amorphous Tm0.6Mg0.4O1.3 on GaN
functional: ML-r²SCAN with hybrid band edges
remark: a learned potential made the glass; this method failed a lab check; 4f levels left out
electron barrier: 1.28 eV

Ge with an a-B0.9Y0.1O1.5 overlayer
functional: ML-r²SCAN with hybrid band edges
remark: a learned potential made the glass; this method failed a lab check
electron barrier: 4.57 eV

amorphous B0.6Zr0.4O1.24N0.31 on GaN
functional: ML-r²SCAN with hybrid band edges
remark: a learned potential made the glass; this method failed a lab check
electron barrier: 2.17 eV

SiGe with an a-Be0.6Mg0.4O0.73N0.18 overlayer
functional: ML-r²SCAN with hybrid band edges
remark: a learned potential made the glass; this method failed a lab check
electron barrier: 2.29 eV

GaN with an a-Sm0.8Ba0.2O1.4 overlayer
functional: ML-r²SCAN with hybrid band edges
remark: a learned potential made the glass; this method failed a lab check; 4f levels left out
electron barrier: 1.25 eV

InAs with an a-Be2Ta2O7 overlayer
functional: ML-r²SCAN with hybrid band edges
remark: a learned potential made the glass; this method failed a lab check
electron barrier: 2.98 eV

GaN with an a-Al0.5Ca0.5O1.07N0.12 overlayer
functional: ML-r²SCAN with hybrid band edges
remark: a learned potential made the glass; this method failed a lab check
electron barrier: 1.69 eV

amorphous Ti0.6Ca0.4O1.6 on Si
functional: ML-r²SCAN with hybrid band edges
remark: a learned potential made the glass; this method failed a lab check
electron barrier: 0.71 eV